Surrogate-model predictions

R-3m SrSn$_{2}$As$_{2}$(0001)/Pm-3m RuAl(100) interface by surrogate r2SCAN+rVV10 => work of separation 2.7 J/m²
Ibam SiS2(100) on Pnma InSbS3(001) by surrogate r2SCAN+rVV10 => work of separation 0.15 J/m²
P6$_{3}$/mcm Hf$_{5}$Si$_{3}$(10-10)/C2/m Ni$_{3}$Sn$_{4}$(100) interface by surrogate r2SCAN+rVV10 => work of separation 3.96 J/m²
I4/mmm TiH2(112) on P63/mmc Ti3SiC2(10-12) by surrogate r2SCAN+rVV10 => work of separation 3.23 J/m²
Al(001) bonded to TaN-terminated Ta$_{2}$N(−12−11) (ε-Fe2N structure) by surrogate r2SCAN+rVV10 (remark: this method has passed no lab check, and failed one on pairs that react) => work of separation 3.09 J/m²
Fd-3m YIr2(111) on R-3m Ti8C5(0001) by surrogate r2SCAN+rVV10 => work of separation 4.1 J/m²
Fm-3m Yb(100)/Fm-3m RbCl(100) interface by surrogate r2SCAN+rVV10 (remark: this method failed a lab check: work of separation) => work of separation 0.26 J/m²
P6/mmm YCo$_{5}$(10-10)/P-6m2 WC(10-10) interface by surrogate r2SCAN+rVV10 => work of separation 4.18 J/m²
Pm-3m ScRh$_{3}$(100)/F-43m ZnSe(100) interface by surrogate r2SCAN+rVV10 (remark: this method failed a lab check: work of separation) => work of separation 2.65 J/m²
R3m MoS$_{2}$(0001)/P2$_{1}$/c La$_{2}$Si$_{2}$O$_{7}$(011) interface by surrogate r2SCAN+rVV10 => work of separation 0.32 J/m²
P4/mmm CuAu(001)/P6$_{3}$/mmc Pt$_{2}$Si$_{3}$(10-10) interface by surrogate r2SCAN+rVV10 => work of separation 2.92 J/m²
P4/mmm NbIr(101) on Cm ScAl3N4(010) [wurtzite (11-20)] by surrogate r2SCAN+rVV10 (remark: this method failed a lab check: work of separation) => work of separation 2.68 J/m²
P6$_{3}$/mmc Ti$_{3}$AlC$_{2}$(0001)/Pnma IrSi(010) interface by surrogate r2SCAN+rVV10 => work of separation 4.9 J/m²
I222 Ag₂BaSnSe₄ (010)/R3m InSe (0001) stack by surrogate r2SCAN+rVV10 => work of separation 0.22 J/m²
P2$_{1}$/c LaTaO$_{4}$(100)/Pnma SrSnO$_{3}$(001) interface by surrogate r2SCAN+rVV10 => work of separation 1.51 J/m²
P-6m2 WN(10-10)/R-3m KDyS$_{2}$(10-14) interface by surrogate r2SCAN+rVV10 (remark: this method failed a lab check: work of separation) => work of separation 0.65 J/m²